# Learned estimates of DFT results for materials that may not exist (not first-principles results)

ML-r²SCAN+rVV10 run on amorphous 69.5Ta2O5–20.3ZrO2–10.2SiO2 (mol%) (remark: a learned potential made the glass) finished: Young's modulus = 93 GPa
ML-r²SCAN+rVV10 run on amorphous Sb16S12Se35Te37 (remark: a learned potential made the glass) finished: Young's modulus = 18.3 GPa
ML-r²SCAN+rVV10 run on amorphous Ta0.64Si0.36O0.928N0.928 (remark: a learned potential made the glass) finished: Young's modulus = 137 GPa
ML-r²SCAN+rVV10 run on amorphous Al91Ba9 oxide (remark: a learned potential made the glass) finished: Young's modulus = 129 GPa
ML-r²SCAN+rVV10 run on amorphous Hf37In7Ga3Te53 (remark: a learned potential made the glass) finished: Young's modulus = 44.7 GPa
ML-r²SCAN+rVV10 run on amorphous Si92Nb8 oxynitride with 92% N (remark: a learned potential made the glass) finished: Young's modulus = 229 GPa
ML-r²SCAN+rVV10 run on amorphous Hf24S76 (remark: a learned potential made the glass) finished: Young's modulus = 35.7 GPa
ML-r²SCAN+rVV10 run on amorphous Ti43Zr35Y22 oxide (remark: a learned potential made the glass) finished: Young's modulus = 128 GPa
ML-r²SCAN+rVV10 run on amorphous Si65N24Fe11 at 2.502 g/cm³ (remark: a learned potential made the glass) finished: Young's modulus = 156 GPa
ML-DFT-r2SCAN run on Co74Zr13Al13 glass (remark: a learned potential made the glass; the modulus is about 15% above a fully relaxed glass's) finished: Young's modulus = 140 GPa
ML-r²SCAN+rVV10 run on amorphous Si40Ta51H9 (2.543 g/cc) (remark: a learned potential made the glass) finished: Young's modulus = 214 GPa
ML-r²SCAN+rVV10 run on amorphous Nb0.55Al0.24Hf0.21O1.818N0.225 (remark: a learned potential made the glass) finished: Young's modulus = 116 GPa